Machine-learning estimates, not calculations

When a cubic BaMoO$_3$(100)/rhombohedral RbHoSe$_2$(10$\bar{1}$1) stack is calculated with estimated r²SCAN+rVV10 (remark: this method failed a lab check: work of separation), the work per unit area to separate the interface into two free surfaces is 0.84 J m⁻².
We ran estimated r²SCAN+rVV10 on a hexagonal Hf$_5$Ge$_3$(10$\bar{1}$0)/tetragonal Pd$_4$S(100) stack and found that its work per unit area to separate the interface into two free surfaces is 4.74 J m⁻².